Estimates, from a fitted model

Columns: ML-estimated band gap [electron volts]; ML-estimated Debye temperature θ_D [K]; ML-estimated melting point [kelvin]
LaV2FeO8 1.89 394 1500
Rb0.96Cs0.04YbSe2 2.05 188 1500
ZrSe1.7S0.3 1.15 225 1500
Na2Zn3(GeSe4)2 2.42 204 950
Ba2ScInS5 2.81 272 1600
Al0.6In0.4N 3.23 605 2100
Sm6V4Se15S6 0.79 226 1300
Ba3YbS3.75Se0.25Cl 2.66 228 1900
In0.1Ga0.9Sb 0.63 260 900
Sr3LaAlSe6 2.70 230 1600
Nb0.13O2Ti0.87 2.91 678 2000
La3LuO6 5.21 359 2500
RbNdSnS4 2.60 197 1200
SrP2N4 4.98 571 1600
ZnInFeO4 2.22 482 1800
Ag6As0.2P0.8S5Cl 2.00 161 920